Crystal; Theory; Remark; Result
LuNiSb (100) [F-43m]/Li₂O (111) [Fm-3m] interface; ML-r2SCAN+rVV10 with HSE06 band edges; -; band offset VBM(LuNiSb) − VBM(Li₂O) 3.45 eV
LiZnP (110) [F-43m]/Ag₂BaGeS₄ (001) [I-42m] interface; ML-r2SCAN+rVV10 with HSE06 band edges; -; band offset VBM(LiZnP) − VBM(Ag₂BaGeS₄) 0.69 eV
I4/mmm SrO2(001) on F-43m GaAs(111)A, fit 2; ML-r2SCAN+rVV10 with HSE06 band edges; -; band offset VBM(SrO₂) − VBM(GaAs) -1.84 eV
Te (10-10) [P3₁21]/SnSe (100) [Pnma] interface; ML-r2SCAN+rVV10 with HSE06 band edges; -; band offset VBM(Te) − VBM(SnSe) 0.13 eV
LiC (101) [Immm]/CaF₂ (110) [Fm-3m] interface, lattice match 2; ML-r2SCAN+rVV10 with HSE06 band edges; -; band offset VBM(LiC) − VBM(CaF₂) 3.13 eV
LaTaO₄ (100) [P2₁/c]/SrMg₂Bi₂ (10-11) [P-3m1] interface; ML-r2SCAN+rVV10 with HSE06 band edges; -; band offset VBM(LaTaO₄) − VBM(SrMg₂Bi₂) -4.69 eV
Fe₂O₃ (01-12) [R-3c]/AlGaN₂ (100) [Pmc2₁] [wurtzite (11-20)] interface; ML-r2SCAN+rVV10 with HSE06 band edges; -; band offset VBM(Fe₂O₃) − VBM(AlGaN₂) -0.06 eV
La₂O₃ (110) [Ia-3]/GaS (0001) [P6₃/mmc] interface; ML-r2SCAN+rVV10 with HSE06 band edges; -; band offset VBM(La₂O₃) − VBM(GaS) 0.66 eV
BeO (10-10) [P6₃mc]/AlInP₂ (100) [P-4m2] [zincblende (110)] interface; ML-r2SCAN+rVV10 with HSE06 band edges; -; band offset VBM(BeO) − VBM(AlInP₂) -3.60 eV
SrF₂ (110) [Fm-3m]/GaSe (0001) [P6₃/mmc] interface; ML-r2SCAN+rVV10 with HSE06 band edges; -; band offset VBM(SrF₂) − VBM(GaSe) -3.29 eV
NiCl₂ (0001) [R-3m]/TlInSe₂ (100) [I4/mcm] interface, lattice match 2; ML-r2SCAN+rVV10 with HSE06 band edges; -; band offset VBM(NiCl₂) − VBM(TlInSe₂) -2.38 eV
Fm-3m KI(110) on I4/mmm SrO2(001); ML-r2SCAN+rVV10 with HSE06 band edges; -; band offset VBM(KI) − VBM(SrO₂) 0.17 eV
BN (0001) [P6₃/mmc]/InN (0001)A [P6₃mc] interface; ML-r2SCAN+rVV10 with HSE06 band edges; -; band offset VBM(BN) − VBM(InN) -0.38 eV
Ca₃V₂O₈ (100) [C2/m]/Mg₂PN₃ (100) [Cmc2₁] interface; ML-r2SCAN+rVV10 with HSE06 band edges; -; band offset VBM(Ca₃V₂O₈) − VBM(Mg₂PN₃) -2.62 eV
SnS (100) [Pnma]/LaAsTe (001) [Pnma] interface; ML-r2SCAN+rVV10 with HSE06 band edges; -; band offset VBM(SnS) − VBM(LaAsTe) -0.55 eV
Fm-3m LiF(100) on Fm-3m PbF2(110); ML-r2SCAN+rVV10 with HSE06 band edges; -; band offset VBM(LiF) − VBM(PbF₂) -2.09 eV
Sr₂ZnN₂ (001) [I4/mmm]/Cu₂WS₄ (001) [I-42m] interface; ML-r2SCAN+rVV10 with HSE06 band edges; -; band offset VBM(Sr₂ZnN₂) − VBM(Cu₂WS₄) 1.42 eV
SrV₂O₆ (001) [Pnma]/HfO₂ (111) [Fm-3m] interface; ML-r2SCAN+rVV10 with HSE06 band edges; -; band offset VBM(SrV₂O₆) − VBM(HfO₂) -0.74 eV
SrGa₄O₇ (100) [C2/c]/BN (110) [F-43m] interface, lattice match 2; ML-r2SCAN+rVV10 with HSE06 band edges; -; band offset VBM(SrGa₄O₇) − VBM(BN) -0.57 eV
GeTe (100) [Fm-3m]/CaO₂ (001) [I4/mmm] interface; ML-r2SCAN+rVV10 with HSE06 band edges; -; band offset VBM(GeTe) − VBM(CaO₂) 2.08 eV
MgBe₂N₂ (10-11) [P-3m1]/HfO₂ (111) [Fm-3m] interface; ML-r2SCAN+rVV10 with HSE06 band edges; -; band offset VBM(MgBe₂N₂) − VBM(HfO₂) 2.58 eV
P-3m1 BaMg2As2(0001) on P-421m BaTe3(001); ML-r2SCAN+rVV10 with HSE06 band edges; -; band offset VBM(BaMg₂As₂) − VBM(BaTe₃) 0.96 eV
F-43m ScPtSb(110) on P3221 SiO2(01-11); ML-r2SCAN+rVV10 with HSE06 band edges; -; band offset VBM(ScPtSb) − VBM(SiO₂) 4.97 eV
I4/mmm Sr3Ti2O7(001) on P63mc GaN(11-20); ML-r2SCAN+rVV10 with HSE06 band edges; -; band offset VBM(Sr₃Ti₂O₇) − VBM(GaN) -1.85 eV
BaS₃ (101) [P-42₁m]/RbPrSe₂ (10-14) [R-3m] interface, lattice match 2; ML-r2SCAN+rVV10 with HSE06 band edges; 4f levels left out; band offset VBM(BaS₃) − VBM(RbPrSe₂) -0.28 eV
FeSe₂ (101) [Pnnm]/Ca₃SnO (110) [Pm-3m] interface; ML-r2SCAN+rVV10 with HSE06 band edges; -; band offset VBM(FeSe₂) − VBM(Ca₃SnO) -1.10 eV
Th₃Sb₄ (110) [I-43d]/InPO₄ (011) [Cmcm] interface; ML-r2SCAN+rVV10 with HSE06 band edges; -; band offset VBM(Th₃Sb₄) − VBM(InPO₄) 3.28 eV
AlP (100) [F-43m]/As₂Se₃ (010) [P2₁/c] interface, lattice match 2; ML-r2SCAN+rVV10 with HSE06 band edges; -; band offset VBM(AlP) − VBM(As₂Se₃) -0.21 eV
P63/mmc WS2(0001) on F-43m CuCl(100), fit 2; ML-r2SCAN+rVV10 with HSE06 band edges; -; band offset VBM(WS₂) − VBM(CuCl) -0.03 eV
Ba₂PbO₄ (001) [I4/mmm]/MgTe₂O₅ (110) [Pbcn] interface, lattice match 2; ML-r2SCAN+rVV10 with HSE06 band edges; -; band offset VBM(Ba₂PbO₄) − VBM(MgTe₂O₅) -0.89 eV
R-3m Ca2PI(0001) on P3121 Se(10-10); ML-r2SCAN+rVV10 with HSE06 band edges; -; band offset VBM(Ca₂PI) − VBM(Se) 0.01 eV
AlInP₂ (112) [P-4m2] [zincblende (110)]/Si (100) [Fd-3m] interface, lattice match 3; ML-r2SCAN+rVV10 with HSE06 band edges; -; band offset VBM(AlInP₂) − VBM(Si) -0.57 eV